# Properties predicted by machine learning for real and hypothetical materials

When Mn9Si8Ge3Te3O42 (space group P6322) is calculated with ML-r²SCAN+U and HSE06, the high-frequency relative permittivity is 3.46. We ran ML-r2SCAN on neutral V(Zn) in AgZn2InSe4 (space group P3m1) (in the zinc-rich limit) and found that its E_f is 1.97 eV. When TlAuO2 (space group Pmmm) is calculated with ML-HSE06, the predicted band-gap energy is 0.06 eV. We ran ML-r²SCAN with hybrid band edges on amorphous Al0.9Si0.1N1.03 on Si (remark: a learned potential made the glass; this method failed a lab check) and found that its conduction band offset (CBO, Al0.9Si0.1N1.03 relative to Si) is 0.94 eV. We ran ML-r2SCAN on neutral V(O) in Ga4Si8Cl10O17 (space group P4332) (in the oxygen-rich limit) and found that its E_f is 4.84 eV. When MgAl2GeP4 (space group I-42m) is calculated with ML-r2SCAN, the bulk modulus is 81 GPa. We ran ML-r2SCAN on monoclinic lanthanum oxyorthosilicate and found that its αV/3 at 300 K is 7.0 ×10⁻⁶ K⁻¹. We ran ML-HSE06 on Mg4MnSn2O10 (space group P42/mmc) and found that its predicted band-gap energy is 3.34 eV. When amorphous As14Ge5S58Te23 is calculated with ML-r²SCAN with HSE06's shift (remark: a learned potential made the glass; this method failed a lab check), the predicted optical gap E_opt from Tauc extrapolation is 1.25 eV. We ran ML-HSE06 on SrTaFe2O8 (space group P4/mmm) and found that its predicted band-gap energy is 0.00 eV. When C14H9CuBi6O (space group P2) is calculated with ML-r²SCAN+rVV10, the enthalpy of formation is 0.04 eV atom⁻¹. When Co(Ga) in ordered Ga0.125Al0.875N (space group Cm) is calculated with ML-r²SCAN with HSE06 band edges (remark: further charges may be stable), the (-/0) thermodynamic transition level above the valence band edge is 2.68 eV.